Ti2C(100) [Fd-3m] on top of CaZrO3(001) [Pnma] by ML-r2SCAN+rVV10 → shortest film–substrate distance 1.9 Å
Mg4Zr2Ti2FeRh6 [Fdd2] by ML-DFT (r2SCAN) → average sound velocity 3.2 km s⁻¹
La2SnTe [Pmmn, no. 59] by ML-r2SCAN+rVV10 → interband imaginary permittivity ε″ at 3 eV 9
MgCu [Amm2, no. 38] by ML-DFT (r2SCAN) → vibrational Helmholtz energy A_vib at 200 K 12 meV/atom
Y3AgBe3Ge2 [P-62m, no. 189] by ML-DFT (r2SCAN) → lowest bulk plasmon energy 15 eV
amorphous lead bismuth oxide (Bi/(Pb+Bi) = 0.09) by ML-r2SCAN+rVV10 (remark: a learned potential made the glass) → mean bond length ⟨d⟩ 2.30 Å
LaSc2Pt2 [I4/mmm, no. 139] by ML-DFT (r2SCAN) → CIELAB lightness L* 78
Pr2O3(0001) [P-3m1]/MoTe2(0001) [P63/mmc] heterostructure by ML-r2SCAN+rVV10 with HSE06 band edges (remark: 4f levels left out) → conduction band lineup (film measured from the substrate) 2.6 eV
La4N [Pm-3m, no. 221] by ML-r2SCAN+rVV10 → crystal density 6.5 g cm⁻³
K2EuP4O12 [I-4, no. 82] by ML-r2SCAN shifted to the HSE06 gap → n⊥c (λ = 589 nm) 1.6
Sc12In3Pb [P4/mmm, no. 123] by ML-DFT (r2SCAN) → average sound velocity 3.3 km s⁻¹
RbSbP2S6 [P21, no. 4] by ML-r2SCAN shifted to the HSE06 gap → ideal solar cell efficiency for a 0.5 μm thick absorber with direct absorption only 3 %